# Values estimated by a neural network for known or invented materials

Compound  Space group  Case  Functional  Remark  Result
MoSi$_2$ (110)/monolayer MoSSe (Se side down)  -  -  ML-r2SCAN+rVV10 with HSE06 band edges  this method failed a lab check  electron barrier 0.65 eV
PbC$_2$O$_4$·2H$_2$O  No. 62  -  ML-r2SCAN+rVV10, without spin-orbit coupling, averaged at 300 K, over all directions  -  mean hole mass 2.56 mₑ
Ca7AgZn8O16  Pmn21  at 300 K  ML-DFT-r2SCAN  -  isotopically pure lattice thermal conductivity 3.22 W/(m K)
Sn (101)/monolayer GeS  -  -  ML-r2SCAN+rVV10 with HSE06 band edges  this method failed a lab check  electron barrier 1.02 eV
VPd$_2$/CdZnTe$_2$ (001) stack  -  -  ML-r2SCAN with HSE06 band edges  this method failed a lab check  electron barrier 0.78 eV
Bi$_2$BaO$_4$  No. 166  (11$\bar{2}$0) surface plane  ML-r2SCAN+rVV10  -  ionization potential 4.89 eV
NbNaO$_3$  No. 62  -  ML-DFT-r2SCAN  -  electronic permittivity by r2SCAN 5.17
K2C6O13  C2/m  at 300 K  ML-DFT-r2SCAN  -  isotopically pure lattice thermal conductivity 0.83 W/(m K)
N in Ta at 800 K  -  -  ML-DFT-r2SCAN  -  free energy of segregation to grain boundaries -1.24 eV
amorphous Mg52Si37Ta6La5 oxide  -  -  ML-DFT-r2SCAN  a learned potential made the glass  formation energy -2.99 eV/atom
TiIr$_3$ (100) deposited on ZnO (10$\bar{1}$0)  -  -  ML-r2SCAN+rVV10  this method failed a lab check  work of separation 2.65 J/m²
amorphous Al55Si30La15 oxynitride with 30% N  -  -  ML-DFT-r2SCAN  a learned potential made the glass  static dielectric constant 11.1
LaPt$_5$/α-Ga$_2$O$_3$ (0001) stack  -  -  ML-DFT-r2SCAN  -  interface energy 0.52 J/m²
Be$_2$GeTe$_3$  No. 160  migration of the Ge interstitial, ion charge: 2, path: the easiest  ML-HSE06 on a learned potential's paths  -  migration barrier 0.37 eV
PuK$_2$Rb$_3$O$_6$  No. 12  -  ML-DFT-HSE06  -  estimated band gap 3.57 eV
indium in ruthenium at 650 K  -  -  ML-DFT-r2SCAN  -  free energy of segregation to grain boundaries -0.73 eV